Neural-network predictions for real and hypothetical materials

K$_4$Li$_4$Hf$_3$Sc$_3$O$_{18}$ in P2$_1$2$_1$2$_1$ was studied in ML-r2SCAN0, where its electronic permittivity equals 3.3.
Within ML-r²SCAN, K$_4$ZnO$_3$ (001) in P$\bar{1}$ (from the bulk band edges) is found to have an ionization potential of 2.0 eV.
Within ML-r2SCAN with HSE06 band edges, substitutional K on the Ba site (K_Ba) in C7H3BaNO4 in C2/c (remark: further charges may be stable) is found to have a transition level above valence band (0/-1) of 1.4 eV.
The (011) surface of Hf3Pt4Ge4 in Immm was studied in ML-RPBE, where its adsorption energy of N by RPBE equals -0.4 eV.